Estimates for ideal, clean interfaces

ML-r²SCAN+rVV10 gives cubic AuZn(100) on a rhombohedral MoS2(0001) substrate (remark: this method failed a lab check: work of separation) an ideal work of separation (W_sep) of 0.9 J/m2. ML-r²SCAN+rVV10 predicts that rhombohedral PtCoO2(0001) on a hexagonal K3Bi(0001) substrate (remark: this method failed a lab check: work of separation) has an ideal work of separation (W_sep) of 2.2 J/m2. ML-r²SCAN+rVV10 predicts that P4/mmm MnPt(001) on Pm-3m Ti3AlC(100) has an ideal work of separation (W_sep) of 4.3 J/m2. ML-r²SCAN+rVV10 predicts that hexagonal VP(10-10) on an orthorhombic Cu2MgSiS4(010) substrate (remark: this method failed a lab check: work of separation) has an ideal work of separation (W_sep) of 0.7 J/m2. ML-r²SCAN+rVV10 gives Y(0001) on Mo5Si3(101) (W5Si3 structure) (remark: this method has passed no lab check, and failed one on pairs that react) a separation work of 3.5 J/m2. ML-r²SCAN+rVV10 predicts that tetragonal Zr3Te(110) on a cubic SrTiO3(110) substrate (remark: this method failed a lab check: work of separation) has an ideal work of separation (W_sep) of 2.5 J/m2. ML-r²SCAN+rVV10 gives cubic TbHg(110) on a tetragonal NiF2(110) substrate (remark: this method failed a lab check: work of separation) an ideal work of separation (W_sep) of 1.5 J/m2. ML-r²SCAN+rVV10 predicts that trigonal CaMg2Sb2(0001) on a cubic Li2Te(111) substrate has an ideal work of separation (W_sep) of 1 J/m2. ML-r²SCAN+rVV10 predicts that hexagonal Zr(0001) on a cubic GeTe(110) substrate (remark: this method failed a lab check: work of separation) has an ideal work of separation (W_sep) of 2.4 J/m2. ML-r²SCAN+rVV10 predicts that cubic Pd(110) on a rhombohedral NaTmS2(10-14) substrate (remark: this method failed a lab check: work of separation) has an ideal work of separation (W_sep) of 1.9 J/m2. ML-r²SCAN+rVV10 predicts that CuPd(110) on Bi2O3(010) (bismite structure) (remark: this method failed a lab check: a work of adhesion's change between two substrates) has a separation work of 0.9 J/m2. ML-r²SCAN+rVV10 gives the SrSnO3(001)–Ir(001) interface (remark: this method failed a lab check: a work of adhesion's change between two substrates) a separation work of 2.6 J/m2. ML-r²SCAN+rVV10 gives cubic V3Sb(110) on an orthorhombic CaAg(010) substrate an ideal work of separation (W_sep) of 2.1 J/m2. ML-r²SCAN+rVV10 predicts that orthorhombic Zr3AlN(021) on a cubic TbAs(100) substrate has an ideal work of separation (W_sep) of 2.1 J/m2. ML-r²SCAN+rVV10 gives cubic LaNi2(111) on a tetragonal CoGa3(111) substrate an ideal work of separation (W_sep) of 2.9 J/m2. ML-r²SCAN+rVV10 predicts that TiSi2(010) (Fddd) on a tetragonal MoSi2(101) substrate has an ideal work of separation (W_sep) of 2.9 J/m2.